Sc2RhIn in Fm-3m, neutral Rh vacancy, Rh-rich by ML-r2SCAN -> E_form 2.10 eV
SrHCl(001) with a BeO(11-20) overlayer by ML-r2SCAN+rVV10 (remark: this method failed a lab check) -> ideal work of separation (W_sep) 0.28 J/m2
C₄H₁₁BBrF₄N in P2₁/m, no. 11 by ML-r2SCAN+rVV10 -> effective mass (holes) 7.2 m0
β-Al₀.₅In₀.₅GaO₃/β-Al₁.₅In₀.₅O₃ heterostructure on β-Ga₂O₃(−201) by an ML model of a dielectric-dependent hybrid+SOC (remark: this method failed a lab check) -> ΔEv (β-Al₀.₅In₀.₅GaO₃ relative to β-Al₁.₅In₀.₅O₃) 0.47 eV
amorphous Mg–Zn–In–Ga–O (20.9 at.% Mg, 11.6 at.% Zn, 10.2 at.% In, 3.7 at.% Ga and 53.5 at.% O) by ML-r2SCAN+rVV10 (remark: a learned potential made the glass) -> formation energy -2.17 eV/atom
In₀.₅₆₂₅Al₀.₄₃₇₅As₀.₇₅Sb₀.₂₅/GaSb heterostructure on GaAs(001) by ML-HSE06+SOC (remark: this method failed a lab check) -> ΔEc (GaSb relative to In₀.₅₆₂₅Al₀.₄₃₇₅As₀.₇₅Sb₀.₂₅) 0.21 eV
Ga₄HgAs₄Se in R3m, no. 160, Nd atom occupying a Hg lattice site (NdHg) by ML-HSE06 (remark: further charges may be stable; 4f levels left out) -> (0/+1) CTL above the VBM 0.96 eV
enargite-type copper selenophosphate, Se vacancy (VSe), under the most favorable growth conditions for the defect by ML-r2SCAN with HSE06 band edges (remark: further charges may be stable) -> defect formation energy at mid-gap 1.25 eV
AcMg2Si2 in P4/mmm, Mg and Ac on each other's sites, charge: 0 by ML-r2SCAN -> energy required to interchange two atoms on nearby lattice sites 2.43 eV
Zr₂₃O₄N₂₈ in C2/m, no. 12 by ML-r2SCAN -> electron effective mass 0.82 m0
Zn₂CdMgSe₄ in I-42m, no. 121, Al atom occupying a Zn lattice site (AlZn) by ML-HSE06 (remark: further charges may be stable) -> (0/+1) CTL above the VBM 2.44 eV
amorphous Ge49Sb22Te21Co8 by ML-r2SCAN (remark: a learned potential made the glass) -> low-frequency dielectric constant 29.9
thallium(I) sulfide in P-3m1, no. 164 by ML-r2SCAN+rVV10 -> estimated bandgap energy 0.19 eV
InSiTe₃(0001) with a hexagonal MoTe₂(0001) overlayer by ML-r2SCAN+rVV10 (remark: this method failed a lab check) -> ideal work of separation (W_sep) 0.27 J/m2
amorphous Al70Sc30 oxide by ML-r2SCAN (remark: a learned potential made the glass) -> formation energy -3.28 eV/atom
Rh₂₇Pt₂₁Fe₂Zn₄V₆ in P3m1, no. 156 by ML-PBEsol -> ρ(300 K) 38.4 μΩ cm